Calculated results with some random noise added

Calculations on substitutional Zr on the Hf site with substitutional C on the O site as its nearest neighbour in monoclinic HfO2 with approximate HSE06 yield a pair binding energy at total charge +4 of 0.54 eV.